Surrogate-model predictions

the P4/mmm MnPt(110)/P6₃/mmc Ta₂AlC(0001) interface was studied in surrogate r2SCAN+rVV10, where its separation work equals 4.71 J m-2.
the P6₃/mmc Ti₃AlC₂(0001)/Fddd Ag₂SeO₄(001) interface was studied in surrogate r2SCAN+rVV10 (remark: this method failed a lab check: work of separation), where its separation work equals 5.9 J m-2.
Within surrogate r2SCAN+rVV10, Fm-3m Ir(110) on Fm-3m Rh(111) is found to have a separation work of 4.98 J m-2.
the Fm3̄m Rh(110)/P4/mmm NbRu(111) interface was studied in surrogate r2SCAN+rVV10, where its separation work equals 6.09 J m-2.
Within surrogate r2SCAN+rVV10, the Pmmn RuB₂(001)/I4̄2d AgAlTe₂(110) interface (remark: this method failed a lab check: work of separation) is found to have a separation work of 1.67 J m-2.
Within surrogate r2SCAN+rVV10, the P6̄m2 LiPd(0001)/Fd3̄m Ca₂Ta₂O₇(110) interface (remark: this method failed a lab check: work of separation) is found to have a separation work of 0.94 J m-2.
Within surrogate r2SCAN+rVV10, Pt₃Sn(111) deposited on rock salt-structured NaCl(001) (remark: this method failed a lab check: a work of adhesion's change between two substrates) is found to have an ideal work of separation (W_sep) of 0.39 J m-2.
the Fm3̄m DyH₂(111)/P3̄m1 PtS₂(0001) interface was studied in surrogate r2SCAN+rVV10 (remark: this method failed a lab check: work of separation), where its separation work equals 1.95 J m-2.
the P6₃/mmc Hf₂S(0001)/I4/mmm WSi₂(110) interface was studied in surrogate r2SCAN+rVV10, where its separation work equals 4.38 J m-2.
the I4/m Nb₅Te₄(110)/Fm3̄m Cu(100) interface was studied in surrogate r2SCAN+rVV10, where its separation work equals 1.48 J m-2.
Within surrogate r2SCAN+rVV10, the Pm3̄m Ti₃AlN(110)/P4/mbm V₃B₂(201) interface is found to have a separation work of 4.84 J m-2.
Within surrogate r2SCAN+rVV10, the I4/mmm Pt₂Si(100)/R3̄m KPrO₂(0001) interface (remark: this method failed a lab check: work of separation) is found to have a separation work of 0.64 J m-2.
Within surrogate r2SCAN+rVV10, the P6₃/mmc NiAs(101̄0)/P2₁3 CoSi(110) interface is found to have a separation work of 2.17 J m-2.
Within surrogate r2SCAN+rVV10, P63/mmc Ti2AlC(0001) on P2/c ScNbO4(110) (remark: this method failed a lab check: work of separation) is found to have a separation work of 2.71 J m-2.
the Pm3̄m Ni₃Ge(100)/P4/nmm LaOCl(001) interface was studied in surrogate r2SCAN+rVV10 (remark: this method failed a lab check: work of separation), where its separation work equals 0.93 J m-2.
the Fm3̄m TaN(100)/R3̄m PdCoO₂(011̄5) interface was studied in surrogate r2SCAN+rVV10, where its separation work equals 3 J m-2.
Within surrogate r2SCAN+rVV10, Pnma Ni2Ge(100) on P6422 TaSi2(10-11) is found to have a separation work of 3.05 J m-2.
Within surrogate r2SCAN+rVV10, the Pm3̄m SmRh(110)/P3̄m1 Ba₅Nb₄O₁₅(0001) interface (remark: this method failed a lab check: work of separation) is found to have a separation work of 1.5 J m-2.
Within surrogate r2SCAN+rVV10, the P2/c ScNbO₄(010)/Pmc2₁ AlGaN₂(010) [wurtzite (10-10)] interface is found to have a separation work of 1.92 J m-2.
Within surrogate r2SCAN+rVV10, the Fm3̄m Pt(111)/R3̄m Ge₄As₂Te₇(0001) interface (remark: this method failed a lab check: work of separation) is found to have a separation work of 1.69 J m-2.
the P2₁/c MoO₂(010)/P3₂21 SiO₂(101̄0) interface was studied in surrogate r2SCAN+rVV10 (remark: this method failed a lab check: work of separation), where its separation work equals 1.96 J m-2.
Within surrogate r2SCAN+rVV10, the P4/mbm V₃B₂(100)/Fmmm Rb₂P₃(001) interface (remark: this method failed a lab check: work of separation) is found to have a separation work of 0.74 J m-2.
the Pm3̄m LaZn(110)/P4₂/nmc HfO₂(101) interface was studied in surrogate r2SCAN+rVV10 (remark: this method failed a lab check: work of separation), where its separation work equals 1.41 J m-2.
Li(110) deposited on ζ-Fe2N-structured Mo₂C(110) was studied in surrogate r2SCAN+rVV10 (remark: this method has passed no lab check, and failed one on pairs that react), where its ideal work of separation (W_sep) equals 2.45 J m-2.
Within surrogate r2SCAN+rVV10, Zn(0001) deposited on BaO-terminated cubic perovskite-structured BaZrO₃(001) (remark: this method failed a lab check: a work of adhesion's change between two substrates) is found to have an ideal work of separation (W_sep) of 0.79 J m-2.
Within surrogate r2SCAN+rVV10, the Pm3̄m YMg(100)/P4/mmm NbRu(110) interface is found to have a separation work of 3.05 J m-2.
Within surrogate r2SCAN+rVV10, the Fm3̄m Na₂Te(110)/P3₁21 GeO₂(101̄1) interface is found to have a separation work of 1.31 J m-2.
Within surrogate r2SCAN+rVV10, Fm-3m AcH2(111) on Fm-3m HfO2(111) (remark: this method failed a lab check: work of separation) is found to have a separation work of 0.95 J m-2.
Pmmn Ag3Sn(001) on P-4m2 CdZnTe2(001) [zincblende (100)] was studied in surrogate r2SCAN+rVV10 (remark: this method failed a lab check: work of separation), where its separation work equals 0.6 J m-2.
Within surrogate r2SCAN+rVV10, the F4̄3m NiMnSb(110)/P4₂/mnm MgF₂(110) interface (remark: this method failed a lab check: work of separation) is found to have a separation work of 0.5 J m-2.
the I4/mmm TaNi₂(112)/Im3̄m Fe(100) interface was studied in surrogate r2SCAN+rVV10, where its separation work equals 4.43 J m-2.
Within surrogate r2SCAN+rVV10, the P4₁2₁2 Ti₅Si₄(001)/Pm3̄m Pd₃Sn(111) interface is found to have a separation work of 3.16 J m-2.